ML-r2SCAN+rVV10 predicts that Y4PtTe3 (yttrium platinum telluride) (space group Cmmm) has a density of 6.91 g/cm³.
ML-DFT-r2SCAN gives Sc2MgAl7 (space group P-4m2) a density of 2.80 g/cm³.
ML-r2SCAN+U gives Cu1 Ge1 K2 O9 Si2 (space group P-1) a density of 3.07 g/cm³.
ML-DFT-r2SCAN predicts that AgAu6Zn5 intermetallic (space group P21/m) has a density of 14.1 g/cm³.
ML-DFT-r2SCAN gives ordered CaIn1.25Ga0.75 (space group P-43m) a density of 5.13 g/cm³.
ML-r2SCANh gives Cs2 La1 Na1 O10 Tc2 (space group P-4m2) a density of 4.15 g/cm³.
ML-DFT-HSE06 predicts that K3DySc2O6 (potassium dysprosium scandium oxide) (space group I-42d) has a density of 4.02 g/cm³.
ML-DFT-r2SCAN gives CoCr3S3 (cobalt chromium sulfide) (space group Fmmm) a density of 4.61 g/cm³.
ML-DFT-r2SCAN predicts that Ba2Pd6ZnSn intermetallic (space group C2/m) has a density of 8.02 g/cm³.
ML-DFT-r2SCAN gives Ba2Pt3IrSn4 intermetallic (space group P-4m2) a density of 10.6 g/cm³.
ML-DFT-r2SCAN predicts that CuAgMg4 (space group I4/mcm) has a density of 3.97 g/cm³.
ML-DFT-r2SCAN gives Dy3Au7Si2 (dysprosium gold silicide) (space group P2/m) a density of 13.5 g/cm³.
ML-DFT-r2SCAN gives HfRh2 intermetallic (space group C2/c) a density of 13.6 g/cm³.
ML-DFT-r2SCAN gives Ba1 Se5 Si2 (space group R-3c) a density of 4.11 g/cm³.
ML-DFT-r2SCAN predicts that Na2CuO2 (sodium copper oxide) (space group Immm) has a density of 3.73 g/cm³.
ML-DFT-r2SCAN gives Ba2Pd2Al intermetallic (space group Fdd2) a density of 6.29 g/cm³.